Estimated by a model fitted to DFT

According to estimated HSE06, Cl on C's site next to Ti on Si's site in 4H-SiC in P63mc has a binding energy, neutral complex from neutral partners of 1.44 eV.
At the ML-estimated HSE06 level, the nearest-neighbour configuration of a vacancy left by a missing In atom and one Ba atom in place of a host In atom in bixbyite In2O3 shows a Fermi-level-dependent binding energy at the host's own trapped hole's level of 1.49 eV.